WIn6O12 [R-3], interstitial H atom (H_{i}) by ML-HSE06 hybrid DFT (remark: further charges may be stable) → ε(0/+) − Ev 3.61 eV
Ni8La3Ca [R3m] by ML-r2SCAN meta-GGA → predicted Eg 0.00 eV
In3Zr10Sb3 [Fmm2] by ML-r2SCAN meta-GGA → ΔEf -0.61 eV atom⁻¹
Ho2O2S [P-3m1] by ML-HSE06 hybrid DFT → clamped-ion dielectric permittivity ε(∞) 4.53
Si (111) covered by CrB by ML-r2SCAN with HSE06 band edges (remark: this method failed a lab check) → electron Schottky barrier 0.56 eV
Cu3Au (111) in contact with MgF2 (101) (rutile type) by ML-r2SCAN+rVV10 with HSE06 band edges → electron Schottky barrier 3.47 eV
PdCuFrF5 [P31m] by ML-r2SCAN meta-GGA → hole mass 3.7 m0
Fe6Zn3Be2Cs4S6O7(021) surface [Pmmn], from the bulk band edges by ML-HSE06 hybrid DFT → ionization energy 4.42 eV
interface of β-Al1.25In0.25Ga0.5O3 with β-Al0.25In0.5Ga1.25O3 (substrate: β-Al0.25Ga1.75O3(010)) by an ML model of a dielectric-dependent hybrid with spin–orbit coupling (remark: this method failed a lab check) → ΔEv (β-Al1.25In0.25Ga0.5O3 relative to β-Al0.25In0.5Ga1.25O3) -0.30 eV
tetragonal Ta2Ni (110)/rhombohedral InF3 (01-12) interface, lattice match 2 by ML-r2SCAN+rVV10 with HSE06 band edges (remark: this method failed a lab check) → electron Schottky barrier 0.17 eV
In3Ti [Pm-3m], neutral Ti vacancy (V_{Ti}), Ti-rich regime by ML-r2SCAN meta-GGA → defect formation enthalpy ΔHf 0.24 eV
ordered Mg0.5Cd0.5Te [Pmn21], interstitial H atom (H_{i}), at the chemical potential limit most favorable to the defect by ML-r2SCAN+rVV10 with HSE06 band edges (remark: further charges may be stable) → defect formation energy at mid-gap 1.93 eV
Sn2Ga2Ti [Amm2] by ML-r2SCAN meta-GGA → predicted Eg 0.00 eV
1L GaS contacted by Zn (10-10) by ML-r2SCAN+rVV10 with HSE06 band edges (remark: this method failed a lab check) → electron Schottky barrier 0.74 eV
CaBa2P2 [P21/c] by ML-r2SCAN meta-GGA → ion-clamped dielectric constant (r²SCAN) 6.61
Ga2AsP (110) covered by PdTe by ML-r2SCAN meta-GGA → interfacial energy σ 0.60 J/m²